Values estimated by a neural network for known or invented materials (not simulated directly).

amorphous Si22.4Zr11Ti2.1O51.6N12.9 by ML-r2SCAN+rVV10 (remark: a learned potential made the glass) → E-modulus 104 GPa
amorphous Se-Si-Te (26 at.% Si and 22 at.% Te, balance Se) by ML-r2SCAN+rVV10 (remark: a learned potential made the glass) → E-modulus 12.7 GPa
amorphous Te-Se-Sb-Ti (27 at.% Se, 23 at.% Sb and 18 at.% Ti, balance Te) by ML-r2SCAN+rVV10 (remark: a learned potential made the glass) → E-modulus 26.9 GPa
amorphous Si-Sr-Ti-O (cation ratio Si:Sr:Ti = 49:33:18) by ML-r2SCAN+rVV10 (remark: a learned potential made the glass) → E-modulus 67 GPa
amorphous Nb57Al37Hf6 oxide by ML-r2SCAN+rVV10 (remark: a learned potential made the glass) → E-modulus 94 GPa
amorphous Si-Ge-Y-B-O (cation ratio Si:Ge:Y:B = 49:26:18:7) by ML-r2SCAN+rVV10 (remark: a learned potential made the glass) → E-modulus 65 GPa
amorphous Fe-P-Ga (11 at.% P and 4 at.% Ga, balance Fe) by ML-r2SCAN (remark: a learned potential made the glass; the modulus is about 15% above a fully relaxed glass's) → E-modulus 142 GPa
amorphous Mg-Pd-Al-Zr (25 at.% Pd, 23 at.% Al and 20 at.% Zr, balance Mg) by ML-r2SCAN (remark: a learned potential made the glass; the modulus is about 15% above a fully relaxed glass's) → E-modulus 83 GPa